Compound	Space group	Case	Functional	Remark	Result
Ge₂Sb₅Tc₅	P4̄n2	(001)-oriented surface	ML-RPBE	-	RPBE-calculated sulfur adsorption energy ΔE_S* -0.84 eV
Ba12Be3Pt5	Pmm2	-	ML-r²SCAN	-	G-modulus 7.3 GPa
melt-quenched amorphous Y₀.₅₂Si₀.₃₂Ta₀.₁₆OxNy (N/(N+O) = 0.18)	-	-	ML-HSE06	a learned potential made the glass	estimated band gap including tail states 4.26 eV
MgO2	C2/c	O vacancy	ML-r2SCAN with HSE06 band edges	further charges may be stable	acceptor ionization energy (0/-) 2.96 eV
Ag₂GeIr₄KZn	P4/nmm	-	ML-r2SCAN+rVV10	-	G-modulus 35.7 GPa
NbPdP2	Pnma	-	ML-HSE06	-	estimated energy band gap 0.00 eV
Ag2MgSiTe3S	Cm	Ag vacancy	ML-r2SCAN with HSE06 band edges	further charges may be stable	acceptor ionization energy (0/-) 0.06 eV
SrSe3	P-421m	-	ML-r2SCAN and r2SCAN+rVV10	-	optical permittivity ε_opt 7.76
Au₇Ba₁₄Co₇MnNO₇	P4/mmm	-	ML-HSE06	-	estimated energy band gap 0.00 eV
MgO₅Sn₂	Cmcm	Mn on the Sn site (MnSn)	ML-HSE06	further charges may be stable	acceptor ionization energy (0/-) 2.46 eV
Nb₅Si₃ contact to c-BN(110)	-	-	ML-r²SCAN	-	interface energy E_int 3.99 J/m2
Li₂OsPt₃	P6̄2m	(101̄1)-oriented surface	ML-r²SCAN	-	WF 4.10 eV
In0.375Al0.625As/In0.3125Al0.6875As0.875P0.125 on InP(001)	-	-	ML-HSE06+SOC	this method failed a lab check	ΔE_c (second layer relative to the first layer) 0.11 eV
ZrGe₂ contact to Ge(001)	-	-	ML-r²SCAN	-	interface energy E_int 0.97 J/m2
P63/mcm Ti5Si3(10-10) on P63/mmc BaAgSb(10-12)	-	-	ML-r2SCAN+rVV10 with HSE06 band edges	this method failed a lab check	Schottky barrier height for electrons 0.26 eV
C₁₂H₁₀Br₂	C2/c	-	ML-r2SCAN+rVV10	-	estimated energy band gap 3.40 eV
La₂Te₃	Fddd	-	ML-r2SCAN and r2SCAN+rVV10	-	static dielectric constant 15.5
PtCoO₂ contact to c-BN(110)	-	-	ML-r²SCAN	-	interface energy E_int 0.21 J/m2
ordered CaTe₀.₅S₀.₅	R3m	-	ML-r2SCAN+rVV10	-	K_0 31.7 GPa
tetragonal ZnSiAs₂(100) on top of cubic Ge(100)	-	-	ML-r2SCAN+rVV10 with HSE06 band edges	-	ΔE_v (film relative to the substrate) -0.66 eV
Cu₃Ge₂Ir₂	Ibam	(130)-oriented surface	ML-r²SCAN	-	γ_surf 1.34 J/m2
FKO₁₀Si₄Sr₂	P1̄	-	ML-r²SCAN	-	electron effective mass m* 0.50 m0
Na3(SeO4)Cl	I4/mcm	-	ML-r²SCAN	-	static dielectric constant 6.7
Zn19SnS20	I-4	-	ML-GW (G₀W₀@r2SCAN)	-	estimated energy band gap 1.94 eV
Ge₂SiSr₂	P4mm	(100)-oriented surface	ML-r²SCAN	-	WF 3.19 eV
AgV–amorphous HfO₂ interface	-	-	ML-r²SCAN	a learned potential made the glass; this method failed a lab check	effective work function of the metal on the dielectric 3.84 eV
ordered Hf₀.₅Ti₀.₅O₂	P2/c	F on the O site (FO)	ML-r2SCAN with HSE06 band edges	further charges may be stable	E(+/0) - E_VBM 3.90 eV
a-As₈Bi₉₂	-	-	ML-r2SCAN+rVV10	a learned potential made the glass	formation energy relative to the pure elements 0.04 eV per atom
IrO₇₂Sr₅Ti₃₆	P1̄	-	ML-HSE06	-	estimated energy band gap 1.44 eV
Al₃Mg₂	Fdd2	neutral Al vacancy defect (VAl), in the aluminum-rich limit	ML-r²SCAN	-	formation enthalpy 0.59 eV
orthorhombic Ga(100)/cubic NaH(100)	-	-	ML-r2SCAN+rVV10 with HSE06 band edges	this method failed a lab check	Schottky barrier height for electrons 2.27 eV
Ru3Ge9B36N	R3m	-	ML-TASK	-	estimated energy band gap 0.64 eV